Machine-learning estimates, not calculations

We ran ML-hybrid DFT (HSE06) on the Li_Hf–Kᵢ pair in HfZrO₄ (space group Pc, #7) (alloy with ordered site occupancy) and found that its binding energy (positive if they attract) (Fermi level at mid-gap) is 1.57 eV.

When the La_Zr–P_O pair in monoclinic ZrO₂ (space group P2₁/c, #14) is calculated with ML-hybrid DFT (HSE06), the binding energy (positive if they attract) (La_Zr(-1) + P_O(+2) → La_Zr–P_O(+1)) is 0.91 eV.

We ran ML-estimated hybrid DFT (HSE06) on the Mo_Hf–Sc_Hf pair in ferroelectric orthorhombic HfO₂ and found that its binding energy (positive if they attract) (Mo_Hf(-6) + Sc_Hf(-1) → Mo_Hf–Sc_Hf(-7)) is -0.68 eV.

When the Lu_Sn–V_O pair in rutile SnO₂ is calculated with ML-hybrid DFT (HSE06), the binding energy (positive if they attract) (Lu_Sn(-1) + v_O(+2) → Lu_Sn–v_O(+1)) is 1.18 eV.